Predictions of a model fitted to DFT:

lanthanum aluminium oxide (LaAlO₃) (#62), La vacancy, optimal growth conditions for forming the defect by ML-r2SCAN with HSE06 band edges (remark: further charges may be stable) → midgap formation energy 0.21 eV
AgP₁₅ (#2), N-on-P substitution, optimal growth conditions for forming the defect by ML-r2SCAN+rVV10 with HSE06 band edges (remark: further charges may be stable) → midgap formation energy 1.19 eV
Li8GeS6 (Pna21), S on Ge's site, in the growth that favours it most by ML-r2SCAN with HSE06 band edges (remark: further charges may be stable) → midgap formation energy 2.15 eV
BaTm₂O₄ (#63), N-on-O substitution by an ML model of the study of a defect (r2SCAN, against HSE06's band edges) (remark: further charges may be stable) → ΔHf of the defect at EF = E_VBM + Eg/2 in its most favorable growth limit 1.52 eV
Li2PbS2 (P-3m1), P on S's site by an ML model of the study of a defect (r2SCAN, against HSE06's band edges) (remark: further charges may be stable) → ΔHf of the defect at EF = E_VBM + Eg/2 in its most favorable growth limit 0.71 eV
Mg₂CdZnSe₄ (#121), Al-on-Zn substitution, optimal growth conditions for forming the defect by ML-r2SCAN+rVV10 with HSE06 band edges (remark: further charges may be stable) → midgap formation energy -0.50 eV
NaPrS₂ (#227), Pr on the Na site, optimal growth conditions for forming the defect by ML-r2SCAN+rVV10 with HSE06 band edges (remark: further charges may be stable) → midgap formation energy -2.05 eV
SiSeS (#14), Au-on-Si substitution, optimal growth conditions for forming the defect by ML-r2SCAN+rVV10 with HSE06 band edges (remark: further charges may be stable) → midgap formation energy 1.96 eV
Ca₃GeSe₄ (#217), N-on-Se substitution by an ML model of the study of a defect (r2SCAN+rVV10, against HSE06's band edges, with one trapped carrier's self-interaction removed) (remark: further charges may be stable) → ΔHf of the defect at EF = E_VBM + Eg/2 in its most favorable growth limit 2.28 eV
Re₃HS₄ (#12), interstitial H, optimal growth conditions for forming the defect by ML-r2SCAN with HSE06 band edges (remark: further charges may be stable) → midgap formation energy 1.36 eV
Gd2Si2O7 (Fd-3m), interstitial H by an ML model of the study of a defect (r2SCAN, against HSE06's band edges) (remark: further charges may be stable) → ΔHf of the defect at EF = E_VBM + Eg/2 in its most favorable growth limit 1.74 eV
lutetium disilicate (Lu₂Si₂O₇) (#92), interstitial H atom by an ML model of the study of a defect (r2SCAN, against HSE06's band edges) (remark: further charges may be stable) → ΔHf of the defect at EF = E_VBM + Eg/2 in its most favorable growth limit 1.31 eV
divanadium pentoxide (V₂O₅) (#15), Hf-on-vanadium substitution, optimal growth conditions for forming the defect by ML-r2SCAN with HSE06 band edges (remark: further charges may be stable) → midgap formation energy 1.73 eV
Ba2BiSbO6 (C2/m), Cl on O's site, in the growth that favours it most by ML-r2SCAN with HSE06 band edges (remark: further charges may be stable) → midgap formation energy 2.42 eV
InGa₂N₃ (#9), N vacancy, optimal growth conditions for forming the defect by ML-r2SCAN+rVV10 with HSE06 band edges (remark: further charges may be stable) → midgap formation energy 0.83 eV
NaTaWS₄ (#59), interstitial Ta, optimal growth conditions for forming the defect by ML-r2SCAN with HSE06 band edges (remark: further charges may be stable) → midgap formation energy 4.38 eV
Cs₂Ni₃S₄ (#194), N-on-S substitution, optimal growth conditions for forming the defect by ML-r2SCAN+rVV10 with HSE06 band edges (remark: further charges may be stable) → midgap formation energy 2.18 eV
CdBe₂Se₃ (#43), As-on-Se substitution, optimal growth conditions for forming the defect by ML-r2SCAN with HSE06 band edges (remark: further charges may be stable) → midgap formation energy 0.41 eV
Ag3HfF7 (Cm), interstitial Mg, in the growth that favours it most by ML-r2SCAN with HSE06 band edges (remark: further charges may be stable) → midgap formation energy 1.89 eV
antifluorite dilithium oxide, Mg-on-Li substitution, optimal growth conditions for forming the defect by ML-r2SCAN with HSE06 band edges (remark: further charges may be stable) → midgap formation energy 0.29 eV
Sr₂Si₃O₈ (#4), interstitial Sr, optimal growth conditions for forming the defect by ML-r2SCAN with HSE06 band edges (remark: further charges may be stable) → midgap formation energy 0.95 eV
Tl₂HfSe₃ (#11), N-on-Hf substitution, optimal growth conditions for forming the defect by ML-r2SCAN+rVV10 with HSE06 band edges (remark: further charges may be stable) → midgap formation energy 2.42 eV
HgCdTe2 (Pmn21), interstitial K, in the growth that favours it most by ML-r2SCAN+rVV10 with HSE06 band edges (remark: further charges may be stable) → midgap formation energy 0.82 eV
LiCdInS3 (Cm), S vacancy, in the growth that favours it most by ML-r2SCAN+rVV10 with HSE06 band edges (remark: further charges may be stable) → midgap formation energy 1.15 eV
CuAlF₄ (#112), Al vacancy, optimal growth conditions for forming the defect by ML-r2SCAN with HSE06 band edges (remark: further charges may be stable) → midgap formation energy -0.59 eV
titanium(IV) oxide (TiO₂) (#141), interstitial H atom by an ML model of the study of a defect (r2SCAN, against HSE06's band edges) (remark: further charges may be stable) → ΔHf of the defect at EF = E_VBM + Eg/2 in its most favorable growth limit -0.49 eV
CaTe₂O₅ (#14), N-on-O substitution, optimal growth conditions for forming the defect by ML-r2SCAN with HSE06 band edges (remark: further charges may be stable) → midgap formation energy 3.21 eV
GaTeS₃ (#14), interstitial H atom by an ML model of the study of a defect (r2SCAN, against HSE06's band edges) (remark: further charges may be stable) → ΔHf of the defect at EF = E_VBM + Eg/2 in its most favorable growth limit 0.80 eV
Li₂MnGeSe₄ (#31), interstitial Mn, optimal growth conditions for forming the defect by ML-r2SCAN with HSE06 band edges (remark: further charges may be stable) → midgap formation energy 1.54 eV
LiZnBeAlS₄ (#4), S on the Li site, optimal growth conditions for forming the defect by ML-r2SCAN+rVV10 with HSE06 band edges (remark: further charges may be stable) → midgap formation energy 1.88 eV
C₁₄H₈N₂ (#14), interstitial O atom, optimal growth conditions for forming the defect by ML-r2SCAN with HSE06 band edges (remark: further charges may be stable) → midgap formation energy 1.87 eV
BaCa3As2O (C2), Ca vacancy, in the growth that favours it most by ML-r2SCAN+rVV10 with HSE06 band edges (remark: further charges may be stable) → midgap formation energy 1.38 eV